Surrogate-model predictions for possibly hypothetical materials (not first-principles results).

With ML-DFT-r2SCAN, we obtain for Ti3AlGa5FeB6O25 (space group P-1) (at 300 K) a lattice thermal conductivity κ_pure of isotopically pure material of 11 W/mK.

With ML-r2SCAN with HSE06's shift, we obtain for a-La–Si–Y–O–N (24.9 at.% La, 10 at.% Si, 6.6 at.% Y, 40.9 at.% O and 17.5 at.% N) (remark: a learned potential made the glass; this method failed a lab check) a predicted Tauc optical gap of 3.5 eV.

With ML-DFT-r2SCAN, we obtain for a-Si–Mg–O (31 at.% Si, 3.4 at.% Mg and 65.5 at.% O) (remark: a learned potential made the glass) a formation energy per atom of -2.9 eV atom⁻¹.

With ML-DFT-r2SCAN, we obtain for In2Mg6Ba (space group P4/mmm, no. 123) a free-carrier plasma frequency of 4.9 eV.

With ML-r2SCAN+rVV10, we obtain for amorphous Ge51Te49 oxide (remark: a learned potential made the glass) a formation energy per atom of -1.4 eV atom⁻¹.

Calculations on a (023) slab of CuSc5ZrS4 (space group Cmcm, no. 63) with ML-DFT-r2SCAN yield a specific surface energy of 1.1 J/m^2.

With ML-r2SCAN+rVV10, we obtain for amorphous Si48Zr23Al24Ti5 oxide (remark: a learned potential made the glass) an elastic modulus (E) of 86 GPa.

Calculations on PtHf6 (space group Iba2, no. 45) with ML-DFT-r2SCAN yield a predicted electronic band gap of 0.0 eV.

Calculations on Cr (110)/LiGaO2 (010) (β-NaFeO2 type) with ML-r2SCAN+rVV10 (remark: this method failed a lab check) yield a work of interfacial separation per unit area of 2.2 J/m^2.

Calculations on Zr and Sc on each other's sites in Sc2ZrN3 (space group P-3m1) (charge: 0) with ML-DFT-r2SCAN yield an energy required to interchange two atoms on nearby lattice sites of -0.1 eV.

Calculations on P63/mmc Sr(0001) on I4/mcm BaTe2(112), fit 2 with ML-r2SCAN+rVV10 (remark: this method failed a lab check) yield an interface separation energy of 1.5 J/m^2.

With ML-DFT-r2SCAN, we obtain for Ta3LiO8 (space group Ibam, no. 72) a predicted electronic band gap of 3.4 eV.

With ML-r2SCAN with hybrid band edges, we obtain for a film of Nb0.8Hf0.2O2.4 on 4H-SiC (remark: a learned potential made the glass; this method failed a lab check) a conduction-band edge of Nb0.8Hf0.2O2.4 above that of 4H-SiC of -0.1 eV.

With ML-DFT-r2SCAN, we obtain for Th7As (space group Pm-3, no. 200) a resistivity ρ at 300 K of 53 micro-ohm cm.

Calculations on a hydrogen interstitial in Cu3TmI3Cl3 (space group P-31m, no. 162) with an ML model of the study of a defect (r2SCAN+rVV10, against HSE06's band edges) (remark: further charges may be stable) yield a defect formation energy at mid-gap under the most favorable growth conditions of 1.2 eV.

With ML-DFT-r2SCAN, we obtain for the a-SiO2/radium oxide/a-HfO2 heterostructure with an interlayer cation sheet density of 3.6×10¹⁴ cm⁻² (remark: a learned potential made the glass; this method failed a lab check; the HfO2 is largely crystalline) a threshold voltage shift ΔVth of -1.12 V.